Estimated by a model fitted to DFT

We ran ML-predicted r2SCAN+rVV10 on tetragonal Ba2ZnN2(101)/β-ThCl4(101) and found that its interfacial work of separation is 0.42 J/m².
When trigonal Ag2F(01-11)/Cu3Au-type HfIr3(100) is calculated with ML-predicted r2SCAN+rVV10, the interfacial work of separation is 3.23 J/m².
When P63/mmc La(0001) on P-3m1 HfS2(0001) is calculated with ML-predicted r2SCAN+rVV10 (remark: this method failed a lab check: work of separation), the interfacial work of separation is 2.05 J/m².
When hexagonal Zr5Si3(0001)/cubic CdS(111)A is calculated with ML-predicted r2SCAN+rVV10 (remark: this method failed a lab check: work of separation), the interfacial work of separation is 2.51 J/m².
When B1 HoS(100)/tetragonal SrGa4(112) is calculated with ML-predicted r2SCAN+rVV10, the interfacial work of separation is 1.13 J/m².
We ran ML-predicted r2SCAN+rVV10 on Pm-3n V3Si(100) on C2/m Pt3Si(10-1) and found that its interfacial work of separation is 4.55 J/m².
We ran ML-predicted r2SCAN+rVV10 on rhombohedral Ti5Al2C3(0001)/hexagonal Hf5Ge3(10-10) and found that its interfacial work of separation is 4.06 J/m².
When tetragonal AlInAs2(100) [zincblende (110)]/cubic CsF(100) is calculated with ML-predicted r2SCAN+rVV10, the interfacial work of separation is 0.26 J/m².
We ran ML-predicted r2SCAN+rVV10 on P6/mmm ThNi2(0001) on P63/mmc La(0001) and found that its interfacial work of separation is 3.35 J/m².
When orthorhombic InBr(010)/rhombohedral Sr3P2O8(0001) is calculated with ML-predicted r2SCAN+rVV10, the interfacial work of separation is 0.44 J/m².
When tetragonal V3B2(110)/hexagonal MoP(10-11) is calculated with ML-predicted r2SCAN+rVV10, the interfacial work of separation is 4.88 J/m².
We ran ML-predicted r2SCAN+rVV10 on orthorhombic Pd3S(111)/MAX-phase Ti2GaN(0001) and found that its interfacial work of separation is 4.71 J/m².
When cubic VN(100)/hexagonal Na3P(0001) is calculated with ML-predicted r2SCAN+rVV10 (remark: this method failed a lab check: work of separation), the interfacial work of separation is 0.58 J/m².
We ran ML-predicted r2SCAN+rVV10 on tetragonal Pt2Si(101)/rhombohedral InSe(0001) (remark: this method failed a lab check: work of separation) and found that its interfacial work of separation is 0.97 J/m².
When tetragonal PrSF(001)/tetragonal Ca2ZnN2(001) is calculated with ML-predicted r2SCAN+rVV10, the interfacial work of separation is 0.68 J/m².
When Fm-3m LaBi(100) on I4/mcm Mo5Si3(100) is calculated with ML-predicted r2SCAN+rVV10, the interfacial work of separation is 2.19 J/m².
When B32 LiGa(100)/monoclinic TiO(20-1) is calculated with ML-predicted r2SCAN+rVV10, the interfacial work of separation is 1.56 J/m².
When cubic GaSb(110)/orthorhombic LaLuO3(001) is calculated with ML-predicted r2SCAN+rVV10, the interfacial work of separation is 1.31 J/m².
We ran ML-predicted r2SCAN+rVV10 on 1T-PtTe2(0001)/body-centered cubic Nb(110) and found that its interfacial work of separation is 2.07 J/m².
We ran ML-predicted r2SCAN+rVV10 on Pm-3m ErMg(110) on P-3m1 TiTe2(0001) and found that its interfacial work of separation is 1.71 J/m².
We ran ML-predicted r2SCAN+rVV10 on cubic ThN(111)/trigonal La2O2Se(0001) (remark: this method failed a lab check: work of separation) and found that its interfacial work of separation is 1.33 J/m².
When Cmce Ga(111) on I41/amd ZrSiO4(100) is calculated with ML-predicted r2SCAN+rVV10 (remark: this method failed a lab check: work of separation), the interfacial work of separation is 0.79 J/m².
When Fm-3m PtSn2(111) on P-4m2 AlGaAs2(001) [zincblende (100)] is calculated with ML-predicted r2SCAN+rVV10 (remark: this method failed a lab check: work of separation), the interfacial work of separation is 1.03 J/m².
When Pm-3m MgAg(110) on Fd-3m LaNi2(111) is calculated with ML-predicted r2SCAN+rVV10, the interfacial work of separation is 2.1 J/m².